Output of a DFT surrogate for possibly hypothetical materials.

We ran ML-DFT-r2SCAN on Tl2CoSi2AgSe7 (space group Pm) and found that its mean electron effective mass is 2.6 electron masses.
When tetragonal BaDyTe$_2$I (space group P4/mmm) is calculated with ML-r2SCAN+rVV10, the mean electron effective mass is 0.4 electron masses.
We ran ML-r2SCAN+rVV10 on triclinic Tl$_4$Nb$_2$Te$_{11}$ (space group P-1) and found that its mean electron effective mass is 1.2 electron masses.
When cubic francium chloride (FrCl) (space group Pm-3m) is calculated with ML-r2SCAN+rVV10, the mean electron effective mass is 0.3 electron masses.
When trigonal SrMgZn$_4$Sb$_2$As$_2$ (space group P-3m1) is calculated with ML-r2SCAN+rVV10, the mean electron effective mass is 0.20 electron masses.
When Li2CuSb2H3Cl16 (space group C2/c) is calculated with ML-r2SCAN+rVV10, the mean electron effective mass is 5 electron masses.
We ran ML-DFT-r2SCAN on hexagonal FrGeF$_5$ (space group P6$_3$) and found that its mean electron effective mass is 0.6 electron masses.
When hexagonal LuInO$_3$ (space group P6$_3$cm) is calculated with ML-r2SCAN, without spin-orbit coupling, over all directions, the mean electron effective mass is 0.4 electron masses.
When trigonal Na$_6$CaCe$_3$Mg$_4$Se$_{14}$ (space group P321) is calculated with ML-r2SCAN+rVV10, the mean electron effective mass is 46 electron masses.
When Al2TeSe4 (space group I4/m) is calculated with ML-r2SCAN+rVV10, the mean electron effective mass is 0.7 electron masses.
We ran ML-r2SCAN+rVV10 on rhombohedral NaCaSnON (space group R3m) and found that its mean electron effective mass is 0.5 electron masses.
We ran ML-DFT-r2SCAN on tetragonal K$_2$HgO$_2$ (space group I4/mmm) and found that its mean electron effective mass is 1.2 electron masses.
When monoclinic Cs$_7$SrCaP$_2$Br$_8$ (space group C2) is calculated with ML-r2SCAN+rVV10, the mean electron effective mass is 6 electron masses.
We ran ML-r2SCAN+rVV10 on triclinic C$_8$H$_9$NO$_9$Cu (space group P-1) and found that its mean electron effective mass is 12 electron masses.
When orthorhombic CaLuAgTe$_3$ (space group Pnma) is calculated with ML-r2SCAN+rVV10, the mean electron effective mass is 0.6 electron masses.
When monoclinic RbLuGeSe$_3$ (space group P2$_1$/m) is calculated with ML-r2SCAN+rVV10, the mean electron effective mass is 0.4 electron masses.